Crystal, Space group, Theory, Remark, Result
Ta3ZnGa4O12, R3, ML-r2SCAN+U, -, predicted band gap 1.02 eV
CoSi(100) (P2_13)/SrCl2(111) (Fm-3m) interface, -, ML-r2SCAN+rVV10, this method failed a lab check, work of separation 0.52 J/m²